Provenance: each value below was estimated by a machine-learned model emulating the named method, and none was calculated or measured. Some random noise has been added.

The ML-estimated r2SCAN meta-GGA functional places the interface segregation energy (referenced to the dopant inside the semiconductor, negative if the best interface site attracts it) for interstitial Cr placed at the NiGe (MnP type)-on-SiGe(110) interface (remark: an idealized interface) at -1.3 eV.
For the dopant segregation energy (best interface site relative to the semiconductor interior, negative if the interface is preferred) for S on the Si sublattice at the interface of ZrW₂ on Si(110) (remark: an idealized interface), the ML-estimated r2SCAN meta-GGA value is -3.1 eV.
For the interface segregation energy (lowest-energy interface site minus semiconductor bulk site) for an interface between ScTaO₄ and Si(001) containing a single Al atom replacing Si (remark: an idealized interface; a learned potential made the glass), the ML-estimated r2SCAN meta-GGA value is about -0.8 eV.
Property: interfacial segregation energy (energy at the preferred interface site, taking the semiconductor interior as zero); system: the TaC/Si(110) interface with a substitutional Ga atom (remark: an idealized interface); ML-estimated r2SCAN meta-GGA value: about -0.56 eV.
Using ML-estimated r2SCAN meta-GGA, we find that the segregation energy (dopant energy at the best interface site minus that inside the semiconductor) for one Cu atom in an interstitial position at the interface that SiGe(110) forms with ZrSi₂ (remark: an idealized interface) is -1.8 eV.
ML-estimated r2SCAN meta-GGA predicts the interfacial segregation energy for W on SiGe(001) with interstitial Ru at the interface (remark: an idealized interface) to be -2.4 eV.
